Estimated by a model fitted to DFT

{"compound": "BeO", "system": "C_Be bound to a nearest-neighbour Be vacancy in charge state 0, wurtzite", "method": "ML-estimated r2SCAN", "migration barrier [eV]": 2.56}
{"compound": "Si", "space_group": "Fd-3m", "system": "Zr migration by the interstitial mechanism, diamond-cubic, charge +1", "method": "estimated r2SCAN", "hopping barrier for long-range diffusion [eV]": 2.36}
{"compound": "Al2O3", "space_group": "R-3c", "system": "diffusing Cr interstitials [0], corundum", "method": "ML-r2SCAN", "migration energy [eV]": 2.64}
{"compound": "Sc2O3", "space_group": "Ia-3", "system": "Hf migration by the interstitial mechanism, bixbyite, charge 0", "method": "estimated HSE06", "migration enthalpy [eV]": 1.94}
{"compound": "SiC", "system": "vacancy-mediated N_Si (V_Si partner) carrying total charge +3, 4H", "method": "ML-r2SCAN", "migration barrier [eV]": 6.21}
{"compound": "Ga2O3", "space_group": "C2/m", "system": "W migration by the interstitial mechanism, β-phase, charge +2", "method": "ML-r2SCAN", "hopping barrier for long-range diffusion [eV]": 1.28}
{"compound": "bixbyite In2O3", "system": "mobile interstitial N, q = +5", "method": "surrogate r2SCAN", "migration barrier [eV]": 1.52}
{"compound": "ZnSe", "system": "Cu substituting Zn and migrating via a Zn vacancy carrying total charge -2, zinc-blende", "method": "surrogate HSE06", "energy barrier for diffusion (excluding formation) [eV]": 1.32}
{"compound": "rutile GeO2", "system": "P in interstitial configuration, q = +1", "method": "estimated r2SCAN", "long-range migration barrier [eV]": 1.66}
{"compound": "LaAlO3", "system": "Br interstitial, q = -1, rhombohedral", "method": "ML-estimated r2SCAN", "migration enthalpy [eV]": 1.28}
{"compound": "Nb", "space_group": "Im-3m", "system": "indium migration by the vacancy mechanism, bcc, on Nb's site, paired with a vacancy of Nb", "method": "ML-estimated r2SCAN", "migration barrier [eV]": 1.04}
{"compound": "germanium", "system": "Mn interstitial, q = 0", "method": "ML-r2SCAN", "energy barrier for diffusion (excluding formation) [eV]": 0.33}
{"compound": "CaF2", "system": "Ca-site Be with an adjacent Ca vacancy with charge -2, fluorite-type", "method": "ML-r2SCAN", "activation energy for migration [eV]": 1.49}
{"compound": "GaSb", "space_group": "F-43m", "system": "nickel hopping via vacancies, zinc-blende, on Ga's site, paired with a vacancy of Ga, charge -2", "method": "estimated r2SCAN", "migration barrier [eV]": 1.66}
{"compound": "TaN", "space_group": "P-6m2", "system": "H_Ta with a neighbouring V_Ta, WC-type", "method": "estimated r2SCAN", "migration barrier [eV]": 2.7}
{"compound": "rhombohedral LiTaO3", "system": "mobile interstitial B, q = +1", "method": "surrogate r2SCAN", "migration barrier [eV]": 1.22}